compound  space group  theory  volume-specific absorption cross-section σ_abs/V of a small sphere in H₂O (400–700 nm) [μm²/μm³]
tetragonal Al1 Pd8  I4/mmm, no. 139  ML-r²SCAN  17.3
tetragonal Ag6 V8 Zn1  I4mm, no. 107  ML-r²SCAN  12.4
tetragonal Mg5 Pd4 Pr9  P4/mmm, no. 123  ML-r²SCAN  21.5
tetragonal Ge2 Mg1 Sc1 Sr1  I4mm, no. 107  ML-r²SCAN  15.0
IrAu8  I4/mmm  ML-r²SCAN  21.3
monoclinic Fe4 Ge7 Pd2  C2/m, no. 12  ML-r²SCAN  11.3
monoclinic Ag1 Au1 Tm4 Zn2  C2/c, no. 15  ML-r²SCAN  21.9
monoclinic Ca4 S4 Si11 Ta1 Zn6  P2_1, no. 4  ML-r²SCAN  8.34
tetragonal In2 Mg1 Ni1  P-4m2, no. 115  ML-r²SCAN  12.4
monoclinic Ga2 Ir5 Zn2  C2/m, no. 12  ML-r²SCAN  12.8
Ta11Al2Ge20Pt6  P21/m  ML-r²SCAN  9.5
Mg3Pt2Si2  Immm  ML-r²SCAN  21.5
orthorhombic In2 Sr1  Imma, no. 74  ML-r²SCAN  11.7
cubic Nb13 Zr3  Pm-3m, no. 221  ML-r²SCAN  14.2
orthorhombic Au9 Sn2 Sr3  Immm, no. 71  ML-r²SCAN  24.3
Sr3Au4Mg4  Immm  ML-r²SCAN+rVV10  29.2
Sc2Ni3B6  Cmmm  ML-r²SCAN  18.0
trigonal Ba1 La2 Se3  P-3m1, no. 164  ML-r²SCAN+rVV10  14.9
orthorhombic Mg5 Pd6 Sr1  Cmmm, no. 65  ML-r²SCAN  30.5
monoclinic Ag4 Cu3 Ir1  Pm, no. 6  ML-r²SCAN  18.0
tetragonal Bi2 Hf4 Ni1  I4/mcm, no. 140  ML-r²SCAN  13.2
tetragonal Ca1 Si2 Y2  P4/mbm, no. 127  ML-r²SCAN  15.0
orthorhombic Ca4 Ga9 Pd3 Y8  Pmm2, no. 25  ML-r²SCAN  20.7
hexagonal Ge3 La10 Sb3  P-62m, no. 189  ML-r²SCAN  15.7